ML estimates for possibly hypothetical materials (not first-principles results)

- Rb2Sr3S4 in Ibam: ML-r²SCAN shear modulus 13.1 GPa
- Ca2Au4SiAl3 in P2/m: ML-r²SCAN shear modulus 30.3 GPa
- N4H16HgBr6 in P4/mnc: ML-r2SCAN+rVV10 shear modulus 8.4 GPa
- AlCuNiZr in P-3m1: ML-r²SCAN shear modulus 77 GPa